| Compound | Theory | Remark | Result |
|---|---|---|---|
| InAs(110) grown on Ba3MgNb2O9(01-11) | ML-r²SCAN+rVV10 with HSE06 band edges | - | VBO (InAs − Ba3MgNb2O9) 2.73 eV |
| BaMg2As2(0001) grown on InGaO3(10-12) | ML-r²SCAN+rVV10 with HSE06 band edges | - | VBO (BaMg2As2 − InGaO3) 3.20 eV |
| SrN2O6(110) grown on rhombohedral Al2O3(0001) | ML-r²SCAN+rVV10 with HSE06 band edges | - | VBO (SrN2O6 − Al2O3) -1.29 eV |
| BaHI(001) grown on InSb(100), coincidence cell 2 | ML-r²SCAN+rVV10 with HSE06 band edges | - | VBO (BaHI − InSb) -1.84 eV |
| Fm-3m BaO(100) on F-43m CuI(110), fit 2 | ML-r²SCAN+rVV10 with HSE06 band edges | - | VBO (BaO − CuI) 0.01 eV |
| P-3m1 MgI2(0001) on Fm-3m SrSe(100) | ML-r²SCAN+rVV10 with HSE06 band edges | - | VBO (MgI2 − SrSe) -1.96 eV |
| AlP(110) grown on SrO(100) | ML-r²SCAN+rVV10 with HSE06 band edges | - | VBO (AlP − SrO) 1.59 eV |
| Li2O(111) grown on CaSb2O6(10-12) | ML-r²SCAN+rVV10 with HSE06 band edges | - | VBO (Li2O − CaSb2O6) 1.90 eV |
| SiO2(001) [P43212] grown on HfS2(0001) | ML-r²SCAN+rVV10 with HSE06 band edges | - | VBO (SiO2 − HfS2) -2.72 eV |
| SrBi2O4(100) grown on CuInS2(110) | ML-r²SCAN+rVV10 with HSE06 band edges | - | VBO (SrBi2O4 − CuInS2) -1.46 eV |
| trigonal SiO2(10-11) grown on BaZnF4(110) | ML-r²SCAN+rVV10 with HSE06 band edges | - | VBO (SiO2 − BaZnF4) -0.34 eV |
| Cu3PSe4(010) grown on MgO(100) | ML-r²SCAN+rVV10 with HSE06 band edges | - | VBO (Cu3PSe4 − MgO) 1.09 eV |
| SrS(100) grown on NaI(110) | ML-r²SCAN+rVV10 with HSE06 band edges | - | VBO (SrS − NaI) 0.49 eV |
| InN(11-20) grown on KErTe2(10-14) | ML-r²SCAN+rVV10 with HSE06 band edges | 4f levels left out | VBO (InN − KErTe2) -0.93 eV |
| P-3m1 SnSe2(0001) on P21 Te2O5(001) | ML-r²SCAN+rVV10 with HSE06 band edges | - | VBO (SnSe2 − Te2O5) 1.83 eV |
| SrF2(111) grown on Sr3Ti2O7(001) | ML-r²SCAN+rVV10 with HSE06 band edges | - | VBO (SrF2 − Sr3Ti2O7) -4.05 eV |
| SrCaSi(100) grown on BaTiSi3O9(0001) | ML-r²SCAN+rVV10 with HSE06 band edges | - | VBO (SrCaSi − BaTiSi3O9) 3.80 eV |
| C2/c CaGa4O7(100) on Pnma GaO2H(100) | ML-r²SCAN+rVV10 with HSE06 band edges | - | VBO (CaGa4O7 − GaO2H) 0.91 eV |
| Pnma SrH2(001) on P21/c As2S3(010) | ML-r²SCAN+rVV10 with HSE06 band edges | - | VBO (SrH2 − As2S3) 0.40 eV |
| Pna21 CdP2(100) on P42/mnm TiO2(100) | ML-r²SCAN+rVV10 with HSE06 band edges | - | VBO (CdP2 − TiO2) 2.49 eV |
| cubic ZrO2(110) grown on LiC(112) | ML-r²SCAN+rVV10 with HSE06 band edges | - | VBO (ZrO2 − LiC) -0.14 eV |
| Cu2ZnSiS4(110) grown on GeS(100) | ML-r²SCAN+rVV10 with HSE06 band edges | - | VBO (Cu2ZnSiS4 − GeS) -0.14 eV |
| PrOBr(001) grown on BiOF(001) | ML-r²SCAN+rVV10 with HSE06 band edges | 4f levels left out | VBO (PrOBr − BiOF) 0.26 eV |
| P63mc GaN(10-10) on F-43m BN(111)B, fit 3 | ML-r²SCAN+rVV10 with HSE06 band edges | - | VBO (GaN − BN) -0.69 eV |
| Cu3NbS4(110) grown on CuInSe2(110) | ML-r²SCAN+rVV10 with HSE06 band edges | - | VBO (Cu3NbS4 − CuInSe2) -0.39 eV |
| AlInAs2(001) [zincblende (100)] grown on Th3P4(100) | ML-r²SCAN+rVV10 with HSE06 band edges | - | VBO (AlInAs2 − Th3P4) -0.07 eV |
| SiGe(110) grown on cubic perovskite NaZnF3(110) | ML-r²SCAN+rVV10 with HSE06 band edges | - | VBO (SiGe − NaZnF3) 4.35 eV |
| BaZnO2(01-12) grown on Bi2SiO5(100) | ML-r²SCAN+rVV10 with HSE06 band edges | - | VBO (BaZnO2 − Bi2SiO5) 0.54 eV |
| CaS(100) grown on S(10-10) [P3121] | ML-r²SCAN+rVV10 with HSE06 band edges | - | VBO (CaS − S) 0.28 eV |
| P-3m1 SrMg2Bi2(0001) on P42/mnm CoF2(101) | ML-r²SCAN+rVV10 with HSE06 band edges | - | VBO (SrMg2Bi2 − CoF2) 3.42 eV |
| CaMg2N2(10-11) grown on SrS(100), coincidence cell 2 | ML-r²SCAN+rVV10 with HSE06 band edges | - | VBO (CaMg2N2 − SrS) 1.48 eV |
| Cmcm InI(010) on R-3c Ba3W2O9(01-12) | ML-r²SCAN+rVV10 with HSE06 band edges | - | VBO (InI − Ba3W2O9) 3.17 eV |